Estimates for ideal, clean interfaces

1. orthorhombic strontium stannate (001) with a cubic copper tantalum selenide (110) overlayer: ML-predicted r2SCAN+rVV10 work of separation 0.97 J/m²
2. pyrochlore calcium pyrotantalate (100) with a cubic manganese sulfide (100) overlayer: ML-predicted r2SCAN+rVV10 work of separation 0.87 J/m²
3. cubic rubidium sulfide (111) with a hexagonal tungsten diselenide (0001) overlayer: ML-predicted r2SCAN+rVV10 work of separation 0.22 J/m²
4. hexagonal tantalum diboride (0001) with a cubic LaMg(110) overlayer: ML-predicted r2SCAN+rVV10 work of separation 3.58 J/m²
5. orthorhombic platinum tetrafluoride (110) with a monoclinic Ag2ZnSiO4(010) overlayer: ML-predicted r2SCAN+rVV10 work of separation 1.5 J/m²
6. Cmcm ZrSi(001) on Pa-3 PdAs2(110): ML-predicted r2SCAN+rVV10 work of separation 2.1 J/m²
7. orthorhombic rubidium trisulfide (010) with a tetragonal tin monoxide (001) overlayer: ML-predicted r2SCAN+rVV10 work of separation 0.27 J/m²
8. fcc palladium(100) with a hexagonal tantalum disilicide (0001) overlayer: ML-predicted r2SCAN+rVV10 work of separation 4.68 J/m²
9. cubic Pd3Sn(111) with a rhombohedral Bi4Se3(0001) overlayer: ML-predicted r2SCAN+rVV10 work of separation 1.09 J/m²
10. cubic holmium oxide (110) with a cubic iron rhodium (100) overlayer: ML-predicted r2SCAN+rVV10 (remark: this method failed a lab check: work of separation) work of separation 2.11 J/m²
11. Fm-3m HfB12(111) on Pm-3m PrHg(111): ML-predicted r2SCAN+rVV10 work of separation 3.46 J/m²
12. rhombohedral LiPb(01-12) with a cubic lanthanum dihydride (110) overlayer: ML-predicted r2SCAN+rVV10 work of separation 1.04 J/m²